{"formula": "AlAs0.5625P0.4375/ZnSe0.6875Te0.3125 on GaAs(110)", "xc": "ML-HSE06 + SOC", "remark": "this method failed a lab check", "band offset CBM(ZnSe0.6875Te0.3125) − CBM(AlAs0.5625P0.4375) [eV]": 0.1}